Estimates, from a fitted model

# ML-estimated enthalpy of formation [eV/atom]; ML-estimated total thermal conductivity [W/(m K)]; ML-estimated melting point [kelvins]; ML-estimated Hill shear modulus [GPa]; ML-estimated mean atomic volume [Å^3]
F4NaRh | -2.23 2.90 970 25.5 12.6
N3Y4 | -1.66 23.2 2257 65 17.0
O4TeZn [C2/c] | -1.37 10.1 1340 72 11.3
CeIr2O6 | -1.75 10.3 1780 65 12.2
AgSb | 0.02 21.8 691 15.3 23
Gd2NiS4 | -1.77 1.45 1670 38.0 19.8
ZnSb2 | -0.12 4.01 810 23.9 30
FOTb | -4.21 5.00 2425 70 13.5
Cl7Fe2Ga | -1.23 1.36 648 8.6 24
S3Bi16 | -0.09 1.63 613 13.3 32
AsMg | -0.59 2.34 1315 31.1 22
Cl6NaRb2Tb [Fm-3m] | -2.44 0.89 1046 10.6 30
CCu2 [Fm-3m] | 0.50 32.2 1276 64 10.8
Tb2WO6 [P212121] | -3.27 2.76 2206 66 13.0
FeNbPt2 | -0.51 20.1 1889 114 14.7
Mn2.25Fe0.75N1.95 | -0.40 8.4 1564 76 10.4
KAsH4 [P21/c] | -0.14 1.91 426 7.2 16.2
Se3SrZr | -1.84 0.94 1602 29.0 26
Cl3In | -1.40 1.69 681 7.8 27
Sc2As3Sb3O12 | -2.01 1.72 1038 22.9 15.5
Zn0.97Co0.03O | -1.79 20.8 2032 44.0 12.0
KN2P | -0.83 8.2 1477 62 13.0
HfPr2S5 | -2.17 1.41 1916 42.6 21
GdLuO3 | -3.84 2.45 2576 80 13.9